Machine-learning estimates, not calculations

| compound | method | remark | interfacial work of separation [J m-2] |
|---|---|---|---|
| P42/ncm AuBr(001) on P213 ZrOS(100) | ML-predicted r2SCAN+rVV10 | - | 0.6 |
| Fd-3m LaPt2(100) on I4/mcm Cr5B3(101) | ML-predicted r2SCAN+rVV10 | - | 3.64 |
| P6_3/mmc NiSb(10-10)/Pmc2_1 ScAlN2(100) [wurtzite (11-20)] stack | ML-predicted r2SCAN+rVV10 | this method failed a lab check: work of separation | 0.87 |
| F-43m CdSe(110)/P3m1 CuScS2(11-20) stack | ML-predicted r2SCAN+rVV10 | - | 0.54 |
| P6/mmm YCu5(10-10)/C2/m Zn2V2O7(021) stack | ML-predicted r2SCAN+rVV10 | this method failed a lab check: work of separation | 2.35 |
| Pm-3m RuAl(111) on Pnnm Zr2Se(110) | ML-predicted r2SCAN+rVV10 | - | 4.55 |
| W(110) on HfO2(111) (baddeleyite structure) | ML-predicted r2SCAN+rVV10 | this method failed a lab check: a work of adhesion's change between two substrates | 1.96 |
| Pmmn CuTe(001)/P2_12_12 Pd7Se4(110) stack | ML-predicted r2SCAN+rVV10 | - | 1.03 |